Properties predicted by machine learning for possibly hypothetical materials (not simulated directly)

ML-r2SCAN gives SmGaZn [P-62m] a colour CIELAB (L*) of 80.

ML-r2SCAN predicts that Mg3Ir4Ga [P4/mmm] has a colour CIELAB (L*) of 74.

ML-r2SCAN predicts that Y7Ru2Se2 [Imm2] has a colour CIELAB (L*) of 73.

ML-r2SCAN predicts that YRu2IrB [P-6] has a colour CIELAB (L*) of 76.

ML-r2SCAN predicts that Y4Co3Pd16 [P4/mmm] has a colour CIELAB (L*) of 78.

ML-r2SCAN gives ZrRaGe [R3] a colour CIELAB (L*) of 72.

ML-r2SCAN predicts that Sc3RhC4 [Immm] has a colour CIELAB (L*) of 72.

ML-r2SCAN gives Y2Ca3AuZn4 [P-4m2] a colour CIELAB (L*) of 79.